Estimates, from a fitted model

# ML-estimated highest phonon frequency [THz]; ML-estimated Debye temperature [K]; ML-estimated thermal conductivity [W/(cm K)]; ML-estimated enthalpy of formation [eV/atom]
N₃O₈V is 52.5 260 0.0184 -0.63
S₂SmTl is 7.26 210 0.0120 -1.65
NaAlCN2 is 52.5 460 0.0481 -0.71
In₁.₂₅₁Ga₀.₈₃₄S₃ [Fd-3m] is 11.5 270 0.0168 -0.82
O₈PbS₃ is 35.9 230 0.0123 -1.34
Fe₅SiB₁.₉₄Ga₀.₀₆ is 18.6 560 0.126 -0.31
In₀.₂₆Ga₀.₇₄As is 7.87 310 0.102 -0.37
Cl₁₀RbY₃ is 9.14 200 0.0097 -2.60